Neither calculated nor measured, every value below is a machine-learned model's estimate of what the named method would find. Some random noise has been added.

In the case of Zn(0001) on rhombohedral trifluoride-type AlF3(11-20) with H at a dose of 1.2e15 cm^-2 where the two meet (remark: this method failed a lab check: a work of adhesion's change between two substrates), the interfacial work of separation (both surfaces relaxed, impurity retained by the one that binds it more strongly) from ML-r2SCAN+rVV10 is 0.59 J/m2.
Result for the Bi(0001)/MnP-type NiSi(111) interface with an amount of O equivalent to 3/4 ML (remark: not checked against measurements), ML-r2SCAN level, relaxed work of separation: 0.3 J/m2.
If ML-r2SCAN+rVV10 is used for rock salt-type NaCl(001) covered first with Cl at 4.8 atoms per nm² and then with Sb(0001) (remark: this method failed a lab check: a work of adhesion's change between two substrates), the resulting relaxed work of adhesion is about 0.4 J/m².
For the Sn(100)/ZrO2(110) (polar orthorhombic hafnia structure) interface with 1.2e15 atoms/cm² of F (remark: this method failed a lab check: a work of adhesion's change between two substrates), ML-r2SCAN+rVV10 gives the relaxed separation energy per unit area as 1.98 J/m².
If you need the interfacial work of separation for an overlayer of Ga(010) on rock salt-type VN(110) with Si at an areal density of 5.9 nm^-2 at the buried interface (remark: not checked against measurements), ML-r2SCAN gives 1.6 J/m².
We report the ML-r2SCAN work of adhesion (energy per area to part the interface into relaxed surfaces, leaving the impurity where the energy is lower) for Ni(111)/bixbyite-type Y2O3(110) with S at a dose of 6.3e14 cm^-2 between film and substrate (remark: not checked against measurements) as 0.7 J/m2.
If you need the work of separation (relaxed separated slabs minus the joined interface, per unit area, with the impurity on its preferred side) for the Pb(111)/β-YF3-type YF3(111) junction incorporating 3.4 atoms of Cl per square nanometre (remark: this method failed a lab check: a work of adhesion's change between two substrates), ML-r2SCAN+rVV10 gives about 0.4 J/m2.
Modelling NbSi2(11-21) (C40 structure) coated with Au(111), with Ti impurities at 7.8e14 cm⁻² at the boundary (remark: this method has passed no lab check, and failed one on pairs that react) with ML-r2SCAN+rVV10, one finds that the interfacial work of separation (both surfaces relaxed, impurity retained by the one that binds it more strongly) is 3.44 J/m².
In the case of the Rh(001)-on-LaAlO3(10-10) (rhombohedral perovskite structure) interface carrying 1.1e15 Si atoms per square centimetre (remark: not checked against measurements), the relaxed work of adhesion from ML-r2SCAN is 1.2 J/m2.
ML-r2SCAN | Nb-ended aluminium diboride-type NbB2(0001) covered first with 1.3e15 atoms/cm² of Cr and then with Cu(111) (remark: not checked against measurements) | relaxed work of separation (cost per unit area of detaching the film, with the impurity on the more favourable face) | 3.2 J/m²
System: TiAl(101) in contact with rhombohedral trifluoride-type AlF3(01-12) across an interface containing C at an areal density of 9.7 nm^-2 (remark: this method failed a lab check: a work of adhesion's change between two substrates); functional: ML-r2SCAN+rVV10; relaxed work of separation (impurity left on the energetically preferred surface): about 0.8 J/m2.
Q: What is the ML-r2SCAN+rVV10 interfacial work of separation for the interface between Al3Sc(111) and IrO2(110) (rutile structure) containing an amount of N equivalent to 0.88 ML (remark: this method has passed no lab check, and failed one on pairs that react)? A: about 4.07 J/m².
In the case of Ru(0001) on PdCoO2(01-12) (delafossite structure) with 5.8 Al atoms per square nanometre where the two meet (remark: this method has passed no lab check, and failed one on pairs that react), the work of separation from ML-r2SCAN+rVV10 is about 2.7 J/m2.
Entry for Pb(111) in contact with B-ended aluminium diboride-type ZrB2(0001) across an interface containing B at 3/4 monolayer coverage (remark: not checked against measurements): ML-r2SCAN relaxed film-substrate work of separation = 0.2 J/m2.
With ML-r2SCAN+rVV10, the interfacial work of separation for Pt(111)/Al2O3(11-20) (corundum structure) with F at an areal density of 2.8 nm^-2 between film and substrate (remark: this method failed a lab check: a work of adhesion's change between two substrates) is about 1.75 J/m².
